Values estimated by a neural network

| compound | symmetry | case | theory | remark | result |
|---|---|---|---|---|---|
| amorphous Se₄₁Te₃₄Ge₂₅ | - | - | ML-r2SCAN | a learned potential made the glass | static dielectric constant 13.8 |
| GaNi₂Zr₂ | #71 | - | ML-r2SCAN | - | bulk modulus 149 GPa |
| TiZn₂/c-BN(001) contact | - | - | ML-r2SCAN | - | interface energy 3.10 J/m² |
| AlIn₃La₄O₁₂ | #2 | - | ML-r2SCAN | - | bulk modulus 162 GPa |
| a-GeO₁.₇₁N₀.₁₉/gallium arsenide heterojunction | - | - | ML-r2SCAN with hybrid band edges | a learned potential made the glass; this method failed a lab check | electron barrier 0.68 eV |
| P63/mmc MoTe2(0001) on P63mc ZnO(11-20), fit 2 | - | - | ML-r2SCAN+rVV10 | this method failed a lab check | work of separation 0.46 J/m² |
| 1L zirconium nitride chloride on a vanadium(110) electrode | - | - | ML-r2SCAN+rVV10 | - | unrelaxed work of separation 1.02 J/m² |
| Sr(SCCl)2 | C2/c | interstitial H | ML-r2SCAN with HSE06 band edges | further charges may be stable | transition level above valence band (+1/0) 1.84 eV |
| Fe dissolved in Mo at 900 K | - | - | ML-r2SCAN | - | free energy of segregation to grain boundaries -0.60 eV |
| Mn | #213 | isolated La solute atom | ML-r2SCAN | - | heat of solution from its element 1.91 eV |
| SrTi₀.₇₅Ge₀.₂₅O₃/strontium stannate heterostructure on a (001) BaTiO₃ substrate | - | - | an ML model of a dielectric-dependent hybrid + spin-orbit coupling | this method failed a lab check | electron barrier from the first layer into the second 0.01 eV |
| Si₀.₁₅₆₂₅Ge₀.₈₄₃₇₅/silicon heterostructure on a (001) Si₀.₇₁₈₇₅Ge₀.₂₈₁₂₅ substrate | - | - | ML-HSE06 + spin-orbit coupling | this method failed a lab check | electron barrier from the first layer into the second -0.50 eV |
| Ni₂Ce₄Ge₁₀TeSe | #119 | - | ML-r2SCAN+rVV10 | - | predicted band gap 0.00 eV |
| TcCs₂Cl₅F | #107 | (001) surface plane | ML-r2SCAN | - | ionization energy 5.83 eV |
| TeO₂ | #19 | (011) surface plane, from the bulk band edges | ML-HSE06 | - | ionization energy 6.87 eV |
| silver(110) contact to trigonal germanium dioxide (101̄1) | - | - | ML-r2SCAN+rVV10 with HSE06 band edges | this method failed a lab check | electron barrier 1.63 eV |
| GaAsSe | #55 | As interstitial, at the chemical potential limit most favorable to the defect | ML-r2SCAN+rVV10 with HSE06 band edges | further charges may be stable | formation energy with Fermi level in mid gap 1.93 eV |
| InKSe₂ | #140 | - | ML-r2SCAN | - | shear modulus 15.5 GPa |
| Zr₂Ba₅O₉ | #150 | missing Ba atom, at the chemical potential limit most favorable to the defect | ML-r2SCAN with HSE06 band edges | further charges may be stable | formation energy with Fermi level in mid gap 0.14 eV |
| Pd₃NiAl₁₆Y₄ | #11 | - | ML-r2SCAN | - | plasma frequency 3.16 eV |
| lead hafnate/potassium niobate heterostructure on a (001) Ba₀.₅Ca₀.₅SnO₃ substrate | - | - | an ML model of a dielectric-dependent hybrid + spin-orbit coupling | this method failed a lab check | electron barrier from the first layer into the second -1.07 eV |
| amorphous Ca₀.₅₇Mg₀.₄₃O₀.₃₆N₀.₄₃ | - | - | ML-r2SCAN+rVV10 | a learned potential made the glass | density 2.76 g/cm³ |
| Co₉La₂Ca | #166 | (011̄5) surface plane | ML-r2SCAN | - | adsorption energy of H by r2SCAN -0.75 eV |
| La₂Al₄CoO₁₀ | #14 | (100) surface plane, from the bulk band edges | ML-r2SCAN+U | - | ionization energy 4.95 eV |
| Al₂Fr₂Si₃O₁₀ | #43 | - | ML-r2SCAN | - | formation energy -2.99 eV/atom |
| MnCr₃V₆ | #11 | (101̄) surface plane | ML-r2SCAN | - | work function 3.88 eV |
| Pb₂Sc₂Se₅ | #164 | - | ML-r2SCAN | - | formation energy -1.32 eV/atom |
| GeAs₂Te₄ | #2 | (111̄) surface plane | ML-r2SCAN | - | surface energy 0.15 J/m2 |
| Au(111) on Nb2O5(100) (B-type pentoxide structure) | - | - | ML-r2SCAN+rVV10 with HSE06 band edges | - | electron barrier 0.48 eV |
| amorphous Co₄₄Ta₄₂Hf₁₄ | - | - | ML-r2SCAN | a learned potential made the glass | density 13.92 g/cm³ |
| ScYSb2 | R-3m | - | ML-r2SCAN+rVV10 | - | shear modulus 40.1 GPa |
| amorphous Bi₂O₃–Ta₂O₅ (55 mol% Bi₂O₃, 45 mol% Ta₂O₅) | - | - | ML-r2SCAN with HSE06's shift | a learned potential made the glass; this method failed a lab check | predicted Tauc gap 3.89 eV |